Rough figures, taken from calculations and perturbed at random.

The table lists the approximate r2SCAN (Ansatz, on a learned potential's structure, coarse mesh, cutoff ev: 650) segregation energy normalised per defect for a (112̄2) grain boundary in Ru with interstitial O at site 3 as -0.24 eV.
Question: For a complex of a substitutional C impurity and an O interstitial in diamond cubic Si, what is the association energy (neutral pair from neutral constituents, positive = bound) in approximate HSE06? Answer: about 0.82 eV.
Modelling migration of the As_Si–V_Si pair in SiC (F4̄3m, 3C, q=0, unpaired electrons: 1) with approximate r2SCAN, one finds that the highest transition-state energy among solute hops is 3.43 eV.
The value we adopt for the approximate r2SCAN+rVV10 with HSE06 band edges VBO (WS₂ relative to PbFI) of a PbFI/WS₂ van der Waals heterostructure (remark: this method failed a lab check: barrier for holes) is 1.43 eV.
System: a complex of Mg incorporated on the In sublattice and Si incorporated on the In sublattice in cubic InP (F4̄3m); functional: approximate r2SCAN; E_rel (lowest found at r = 5.91 Å, q = 0, zero at the nearest pair): about 0.39 eV.
Going by approximate HSE06, the metastable E_CBM - E(+4/+3) for S on O's site next to S on O's site in monoclinic HfO2 (P21/c) (remark: a level of S_O–S_O may be missing) should be about 3.71 eV.
Question: For In migration by the vacancy mechanism in HfO2 (P21/c, monoclinic, on Hf's site, paired with a vacancy of Hf, charge -5) (remark: The guest and the vacancy have formal charges of one sign, so they may repel, and be kept together only by the definition), what is the migration barrier along [0 0 1] in approximate r2SCAN? Answer: 2.90 eV.
